Machine-learning estimates, not calculations

With ML-predicted hybrid DFT (HSE06), we obtain for a gallium monovacancy adjacent to chlorine substituting for nitrogen in α-gallium(III) nitride (remark: shallow levels aren't counted) a transition level ε(−/0) measured from the VBM of 1.56 eV.
With ML-predicted hybrid DFT (HSE06), we obtain for Si on O's site next to interstitial H in monoclinic HfO2 (P21/c) (remark: shallow levels aren't counted) a transition level ε(−/+) measured from the VBM of 3.16 eV.